Task: estimate the ML-r2SCAN result for ZnAg₅Zr₂ (I4/mmm, tetragonal).
Answer: rigidity modulus 33 GPa

Q: What does ML-r2SCAN give for amorphous Hf61P15Zr14La10 oxide (remark: a learned potential made the glass)?
A: The static dielectric constant is 17.

Q: What does ML-r2SCAN give for the (011) surface of YZr2NO (Amm2)?
A: The work function is 3.1 eV.

Task: estimate the ML-r2SCAN result for ZrPdGe (F-43m).
Answer: average electron effective mass 0.7 mₑ

Q: What does ML-r2SCAN+rVV10 give for amorphous Sc85N5H10 at 2.065 g/cm³ (remark: a learned potential made the glass)?
A: The Young's modulus (Y) is 59 GPa.

Q: What does ML-r2SCAN give for Sr₂AcCu₃O₆ (P4/mmm, tetragonal)?
A: The hole effective mass is 1.5 mₑ.

Q: What does ML-r2SCAN give for RbGa3 (I-4m2)?
A: The static εr is 31.

Task: estimate the ML-r2SCAN result for the interface between Ca₂N and BP(110).
Answer: interface energy 0.7 J/m^2

Q: What does ML-r2SCAN on a learned potential's paths give for cobalt vacancy migration in η-Mo₃Co₃C (path: the easiest)?
A: The barrier height for migration is 1.4 eV.

Q: What does ML-r2SCAN give for FrGa(SeO₄)₂ (P3̄, trigonal)?
A: The hole effective mass is 5 mₑ.

Q: What does ML-r2SCAN+rVV10 give for CaY₂HfTe₆ (C2/m, monoclinic)?
A: The rigidity modulus is 19 GPa.

Q: What does ML-r2SCAN give for the (0 1 0) K₂Ga₂Te₃P₂O₁₅ surface (Cc, monoclinic)?
A: The hydrogen adsorption energy calculated with the r²SCAN functional is -0.1 eV.